Estimated by a model fitted to DFT

With ML-r2SCAN+rVV10, we obtain for the Zr(0001) (P63/mmc)/ZnCN2(110) (I-42d) interface (remark: this method failed a lab check: work of separation) a separation work of 2.35 J m⁻².

With ML-r2SCAN+rVV10, we obtain for the ZnTe(110) (F-43m)/MgH2(100) (P42/mnm) interface a separation work of 0.57 J m⁻².

Calculations on Rh(111)/V-terminated V3Si(111) with ML-r2SCAN+rVV10 (remark: this method has passed no lab check, and failed one on pairs that react) yield an ideal work of separation (W_sep) of 5.35 J m⁻².

Calculations on Pm-3m BaMoO3(100) on P4/nmm NdSF(001) with ML-r2SCAN+rVV10 (remark: this method failed a lab check: work of separation) yield a separation work of 1.62 J m⁻².

Calculations on the Ti2GaN(0001) (P63/mmc)/ZrS3(001) (P21/m) interface with ML-r2SCAN+rVV10 (remark: this method failed a lab check: work of separation) yield a separation work of 4.01 J m⁻².

Calculations on the AuSn(0001) (P63/mmc)/ErMg(110) (Pm-3m) interface with ML-r2SCAN+rVV10 yield a separation work of 2.87 J m⁻².

With ML-r2SCAN+rVV10, we obtain for the Ir3Si(101) (I4/mcm)/Ga2O3(10-11) (R-3c) interface (remark: this method failed a lab check: work of separation) a separation work of 2.33 J m⁻².

Calculations on CuPd(110)/TaB(111) with ML-r2SCAN+rVV10 (remark: this method has passed no lab check, and failed one on pairs that react) yield an ideal work of separation (W_sep) of 4.07 J m⁻².

With ML-r2SCAN+rVV10, we obtain for the MnPt(001) (P4/mmm)/LaPd3(110) (Pm-3m) interface a separation work of 3.47 J m⁻².

Calculations on the ZnSe2(100) (Pa-3)/CuAlS2(110) (I-42d) interface with ML-r2SCAN+rVV10 yield a separation work of 0.42 J m⁻².

Calculations on the Co(0001) (P63/mmc)/HfB2(11-20) (P6/mmm) interface with ML-r2SCAN+rVV10 yield a separation work of 4.2 J m⁻².

With ML-r2SCAN+rVV10, we obtain for Cmcm InPO4(011) on P4/nmm SnO(001) a separation work of 0.73 J m⁻².

Calculations on the KHgF3(100) (Pm-3m)/Gd2Ti2O7(100) (Fd-3m) interface with ML-r2SCAN+rVV10 yield a separation work of 1.53 J m⁻².

Calculations on the YSi(010) (Cmcm)/W(111) (Im-3m) interface with ML-r2SCAN+rVV10 yield a separation work of 3.52 J m⁻².

With ML-r2SCAN+rVV10, we obtain for F-43m ScPtSb(100) on Pa-3 RuTe2(100) a separation work of 1.53 J m⁻².

With ML-r2SCAN+rVV10, we obtain for the PtSb(10-11) (P63/mmc)/AuSn4(001) (Ccce) interface a separation work of 1.8 J m⁻².

Calculations on the BaNb4O6(001) (P4/mmm)/MoB(001) (I41/amd) interface with ML-r2SCAN+rVV10 yield a separation work of 1.62 J m⁻².

With ML-r2SCAN+rVV10, we obtain for I4/mmm Cs2HgO2(110) on P-3m1 HfS2(0001) a separation work of 0.3 J m⁻².

Calculations on Pa-3 PdAs2(111) on R-3m SrSn2As2(0001) with ML-r2SCAN+rVV10 yield a separation work of 1.12 J m⁻².

Calculations on I4/mcm Nb5Si3(101) on Fm-3m Ba2MgWO6(111) with ML-r2SCAN+rVV10 (remark: this method failed a lab check: work of separation) yield a separation work of 2.17 J m⁻².

With ML-r2SCAN+rVV10, we obtain for the ZnGa2O4(100) (Fd-3m)/AlGaAs2(100) (P-4m2) [zincblende (110)] interface a separation work of 2.52 J m⁻².

Calculations on Im-3m V(110) on Pm-3m VRh3(110) with ML-r2SCAN+rVV10 yield a separation work of 5.27 J m⁻².

Calculations on F-43m CdS(111)A on R-3m RbErS2(0001) with ML-r2SCAN+rVV10 yield a separation work of 0.32 J m⁻².

Calculations on Ru(0001)/LaScO3(001) with ML-r2SCAN+rVV10 (remark: this method failed a lab check: a work of adhesion's change between two substrates) yield an ideal work of separation (W_sep) of 1.76 J m⁻².